Calculated results with some random noise added

formula; space group; system; method; remark; result
GeO2; P42/mnm; interstitial Sb diffusion, rutile, charge +3; approximate HSE06; -; migration energy (in all three dimensions) 2.57 eV
garnet Y₃Al₅O₁₂; -; diffusion of interstitial vanadium, +2 charge state, unpaired electrons: 3; approximate hybrid DFT (HSE06); -; barrier to long-range migration in three dimensions 0.58 eV
LiTaO3; R3c; mobile interstitial N, q = +3, rhombohedral; approximate HSE06; -; long-range migration barrier (within the (0 0 1) plane) 0.89 eV
TiN; -; Ti-site Pt with an adjacent Ti vacancy, rock-salt; approximate r2SCAN; -; energy barrier for diffusion (excluding formation) (in all three dimensions) 3.88 eV
C54 TiSi2; -; Ag_Ti–V_Ti pair; approximate r2SCAN; -; hopping barrier for long-range diffusion (along [0 1 1]) 4.48 eV
YF3; Pnma; Hf_int in charge state +4, orthorhombic; approximate r2SCAN; The lowest form's or the saddle's largest moves, in the smaller cell and then in HSE06, add up to over 0.8 Å, so HSE06's value is less sure; migration barrier (along [0 1 0]) 1.95 eV
zinc-blende AlAs; -; Au interstitial with charge -1; approximate r2SCAN; -; energy barrier for diffusion (excluding formation) (in all three dimensions) 0.53 eV
θ-Al2O3; -; diffusing Fe interstitials in charge state +1, unpaired electrons: 3; approximate r2SCAN; -; migration barrier (along [0 1 0]) 0.11 eV
SiC; F-43m; Cl_i(+1), 3C; approximate r2SCAN; -; migration barrier (in all three dimensions) 1.37 eV
ZnS; F-43m; migration of interstitial Sn, zinc-blende, charge 0; approximate r2SCAN; The lowest form's or the saddle's largest moves, in the smaller cell and then in HSE06, add up to over 0.8 Å, so HSE06's value is less sure; rate-limiting migration barrier (in all three dimensions) 0.31 eV
wurtzite BeO; -; -1 state of P interstitial; approximate HSE06; -; hopping barrier for long-range diffusion (in all three dimensions) 0.91 eV
monoclinic ZrO2; -; In_i, q = +3; approximate r2SCAN; -; migration energy (within the (-1 0 2) plane) 2.2 eV